Estimated by a model fitted to DFT

## I4/mcm Hf2Ge(112)/Im-3m Li(100) junction
surrogate r2SCAN+rVV10 results
work of separation W_sep: 1.9 J/m²

## Pm-3m SrZrO3(100)/Pm-3m KTaO3(110) junction
surrogate r2SCAN+rVV10 results
work of separation W_sep: 1.1 J/m²

## Fd-3m Ag2MoO4(111)/P42/nmc ZrO2(101) junction
surrogate r2SCAN+rVV10 results
work of separation W_sep: 1.2 J/m²

## Pmmn RuB2(110)/Fd-3m SrPd2(100) junction
surrogate r2SCAN+rVV10 results
work of separation W_sep: 2.9 J/m²

## P-6m2 TaN(11-20)/R-3m B(11-20) junction
surrogate r2SCAN+rVV10 results
remark: this method failed a lab check: work of separation
work of separation W_sep: 3.4 J/m²

## Fm-3m Ir2P(110)/P4132 Mo3Al2C(110) junction
surrogate r2SCAN+rVV10 results
work of separation W_sep: 4.3 J/m²

## Ir(001) on YB-ended YB2(11−21) (aluminium diboride structure)
surrogate r2SCAN+rVV10 results
remark: this method has passed no lab check, and failed one on pairs that react
work of separation W_sep: 5.1 J/m²

## F-43m GaN(111)A/R-3m AgScO2(0001) junction
surrogate r2SCAN+rVV10 results
work of separation W_sep: 1.8 J/m²